Within ML-r2SCAN + SOC, orthorhombic BaAg₂Au₂S₅ (Fdd2) is found to have a spin splitting of the valence band of 0.15 meV.
Within ML-r2SCAN + SOC, monoclinic Ag₂PdF₈ (P2₁/c) is found to have a spin splitting of the valence band of 0.00 meV.
trigonal RaAg₂(CO₃)₂ (P3̄) was studied in ML-r2SCAN + SOC, where its spin splitting of the valence band equals 0.00 meV.
Within ML-r2SCAN + SOC, orthorhombic Y₃Sn₃AsS₁₂ (Cmce) is found to have a spin splitting of the valence band of 0.00 meV.